Estimated by a model fitted to DFT

| compound | case | functional | result |
|---|---|---|---|
| hexagonal GaN | nearest-neighbour pair of Mg on the Ga sublattice and a vacancy left by a missing N atom | estimated HSE06 | binding energy evaluated at mid-gap 0.95 eV |
| tetragonal SrTiO3 | complex of B on the Ti site and W on the Ti site | surrogate HSE06 | charge-conserving binding energy for B_Ti(-1) + W_Ti(0) → B_Ti–W_Ti(-1) 0.01 eV |
| wurtzite AlN | S replacing a N atom paired with a Fe atom at an interstitial site | surrogate HSE06 | binding energy (positive if they attract) (S_N(0) + Fe_i(0) → S_N–Fe_i(0)) 0.35 eV |
| diamond (C) | complex of substitutional B on the C sublattice and a V_C vacancy | ML-estimated HSE06 | pair binding energy (B_C(-1) + v_C(-1) → B_C–v_C(-2)) 1.28 eV |